These calculated values have been blurred a little, so none is exact

Q: What does approximate HSE06 give for one P atom in place of a host C atom next to substitutional F on the C site in 4H-SiC?
A: The pair binding energy (F_C(+1) + P_C(+1) → F_C–P_C(+2)) is 0.5 eV.

Task: estimate the approximate HSE06 result for a single N atom replacing O directly beside one Ga atom in place of a host Al atom in θ-Al2O3.
Answer: binding energy for E_F pinned at the conduction band's bottom 0.3 eV

Q: What does approximate HSE06 give for the first-neighbour pair formed by an extra Li atom between lattice sites and Zn occupying one Si site in Si-I?
A: The binding energy for E_F pinned at mid-gap is 0.88 eV.

Q: What does approximate HSE06 give for Nb on Hf's site next to interstitial F in baddeleyite-type HfO2 (remark: Nb_Hf–F_i can rearrange into a lower defect; the host may rearrange around F_i(0); F_i can rearrange into a lower defect)?
A: The binding energy for all-neutral constituents is 2.98 eV.

Task: estimate the approximate HSE06 result for interstitial hydrogen beside substitutional carbon on the nitrogen sublattice in BN (F-43m).
Answer: fixed-charge binding energy for C_N(-1) + H_i(-1) → C_N–H_i(-2) -0.6 eV

Q: What does approximate HSE06 give for a complex of Mn substituting for Ga and S replacing a N atom in wurtzite GaN (P63mc)?
A: The binding energy (positive if they attract) (between neutral defects) is 1.67 eV.

Task: estimate the approximate HSE06 result for Mg in place of one Al atom paired with Zn at an Al site in wurtzite AlN (P63mc).
Answer: binding energy of the complex formed via Mg_Al(-1) + Zn_Al(-1) → Mg_Al–Zn_Al(-2) -0.45 eV

Q: What does approximate HSE06 give for substitutional N on the O site and a vacant O site on neighbouring sites in monoclinic Ga2O3?
A: The binding energy (positive if they attract) (Fermi level at the host's own trapped hole's level) is -2.73 eV.